Predictions of a model fitted to DFT for known or invented materials.

Calculations on CdP2(100) covered by Nb(110) with ML-r²SCAN+rVV10 with HSE06 band edges (remark: this method failed a lab check) yield an electron barrier height of 0.9 eV.

With ML-r²SCAN+rVV10 with HSE06 band edges, we obtain for ZnF2(110) covered by TaSi2(10-10) (remark: this method failed a lab check) an electron barrier height of 0.9 eV.

With ML-r²SCAN+rVV10 with HSE06 band edges, we obtain for NdScO3(100) covered by YB6(111) (remark: this method failed a lab check; 4f levels left out) an electron barrier height of 2.1 eV.

With ML-r²SCAN+rVV10 with HSE06 band edges, we obtain for V2O5(001) covered by Au(111) (remark: this method failed a lab check) an electron barrier height of 0.3 eV.

Calculations on Pmmn RuB2(001) on Fd-3m MgSc2S4(110) with ML-r²SCAN+rVV10 with HSE06 band edges (remark: this method failed a lab check) yield an electron barrier height of 0.4 eV.

Calculations on MgSiN2(120) covered by YNi2(110) with ML-r²SCAN+rVV10 with HSE06 band edges (remark: this method failed a lab check) yield an electron barrier height of 2.8 eV.

With ML-r²SCAN+rVV10 with HSE06 band edges, we obtain for Li3Sb(100) covered by Nb3Te4(10-10), lattice match 2 (remark: this method failed a lab check) an electron barrier height of 0.8 eV.

Calculations on PbSe(100) covered by Al(110) with ML-r²SCAN+rVV10 with HSE06 band edges (remark: this method failed a lab check) yield an electron barrier height of -0.3 eV.

With ML-r²SCAN+rVV10 with HSE06 band edges, we obtain for YAlO3(001) covered by IrO2(110) (remark: this method failed a lab check) an electron barrier height of 4.6 eV.

With ML-r²SCAN+rVV10 with HSE06 band edges, we obtain for zinc-blende MgS(100) covered by TiSi2(001) (Cmcm), lattice match 2 (remark: this method failed a lab check) an electron barrier height of 2.0 eV.

Calculations on Cu3TaSe4(100) covered by RuAl(100) with ML-r²SCAN+rVV10 with HSE06 band edges (remark: this method failed a lab check) yield an electron barrier height of 0.9 eV.

With ML-r²SCAN+rVV10 with HSE06 band edges, we obtain for TiO2(112) (I41/amd) covered by ZrRu(110) (remark: this method failed a lab check) an electron barrier height of 0.2 eV.